At the ML-r²SCAN level, Mg2ScGe [P4/mmm] (remark: probably metallic, and in good metals electrons carry most of the heat) shows a κph,min of 1.05 W/mK.
According to ML-r²SCAN, GaMn2Zr3 [P4/mmm] has a reflectance (λ = 650 nm) of 57.9 %.
At the ML-r²SCAN level, SnPd6La12 [Im-3] shows a position of the lowest plasmon resonance of 10.6 eV.
According to ML-r²SCAN, Cs21Mg2BC3N5Cl19 [P-1] has a single-crystal elastic constant C66 of 10.1 GPa.